Output of a DFT surrogate (not first-principles results)

* Mo (Pm-3n), dilute Cu solute: ML-DFT-r2SCAN solution energy relative to the elemental solute 0.8 eV